Estimated by a model fitted to DFT

## hexagonal Ti3Se4(11-20) grown on orthorhombic PtSi(101)
ML-r²SCAN+rVV10 results
W_sep: 1 J/m²

## D03 LaMg3(100) grown on cubic ZrMo2(110)
ML-r²SCAN+rVV10 results
W_sep: 2.68 J/m²

## Co(0001)/Ta2O5(110)
ML-r²SCAN+rVV10 results
remark: this method failed a lab check: a work of adhesion's change between two substrates
W_sep: 1.24 J/m²

## P63/mmc PtSn(10-10) on P4/mmm CuAu(001)
ML-r²SCAN+rVV10 results
W_sep: 2.54 J/m²

## L12 NbRh3(100) grown on α-B6O(0001)
ML-r²SCAN+rVV10 results
remark: this method failed a lab check: work of separation
W_sep: 4.12 J/m²

## Pd(001)/Ta2O5(110)
ML-r²SCAN+rVV10 results
remark: this method failed a lab check: a work of adhesion's change between two substrates
W_sep: 1.27 J/m²

## fcc Pd(100) grown on cubic MgAl2O4(110)
ML-r²SCAN+rVV10 results
remark: this method failed a lab check: work of separation
W_sep: 1.37 J/m²

## orthorhombic BaGeO3(001) grown on cubic GaSb(110)
ML-r²SCAN+rVV10 results
W_sep: 0.38 J/m²

## I-42d CuGaSe2(110) on P-3m1 Pr2O2Se(0001)
ML-r²SCAN+rVV10 results
W_sep: 0.7 J/m²

## Cmcm VB(010) on Fm-3m Au(110)
ML-r²SCAN+rVV10 results
W_sep: 3.84 J/m²

## Fm-3m KCl(100) on Pn-3m SiC2N4(100)
ML-r²SCAN+rVV10 results
W_sep: 0.42 J/m²

## hexagonal Mg(10-11) grown on C15 PrMg2(100)
ML-r²SCAN+rVV10 results
W_sep: 1.63 J/m²

## hexagonal CaP(10-10) grown on cubic Mg2Ge(110)
ML-r²SCAN+rVV10 results
W_sep: 1.37 J/m²

## cubic CoSi(111) grown on hexagonal MgB2(10-10)
ML-r²SCAN+rVV10 results
W_sep: 4.32 J/m²

## tetragonal GeO2(110) grown on cubic KTaO3(110)
ML-r²SCAN+rVV10 results
W_sep: 0.61 J/m²

## P63/mmc Ta3AlC2(0001) on Ima2 Ca2Al2O5(110)
ML-r²SCAN+rVV10 results
remark: this method failed a lab check: work of separation
W_sep: 1.54 J/m²